Properties predicted by machine learning for possibly hypothetical materials (not simulated directly).

| Crystal | Symmetry | Case | Theory | Remark | Result |
|---|---|---|---|---|---|
| TiCu on O-terminated diamond(110) | - | - | ML-DFT-r2SCAN | - | γ_int -4.65 J/m² |
| YGa/AlN(10-10) interface | - | - | ML-DFT-r2SCAN | - | γ_int 1.51 J/m² |
| triclinic Hf7 Mg3 N14 Na3 Nb1 | P-1, #2 | - | ML-DFT-PBEsol | - | incompressibility 171 GPa |
| Ba6La2Al2Cr2O15 | Cmc21 | - | ML-DFT-r2SCAN | - | formation energy per atom -3.12 eV/atom |
| amorphous Sr34Al31Ba25Co10 oxide | - | - | ML-r2SCAN with HSE06's shift | a learned potential made the glass; this method failed a lab check | predicted optical band gap (Tauc) 4.27 eV |
| LiNbO3(11-20) with an InGaP2(100) [zincblende (110)] overlayer | - | - | ML-r2SCAN+rVV10 | this method failed a lab check | interfacial work of separation 0.90 J/m² |
| monoclinic Al1 Ga20 O48 Y11 | C2, #5 | evaluated at temperature T = 300 K | ML-DFT-r2SCAN | - | isotopically pure lattice thermal conductivity 5.3 W/(m K) |
| triclinic Ba2 Bi3 Br3 Ca1 O6 | P1, #1 | Cl substitutional on O | ML-r2SCAN with HSE06 band edges | further charges may be stable | (+/0) level relative to the valence band maximum 2.64 eV |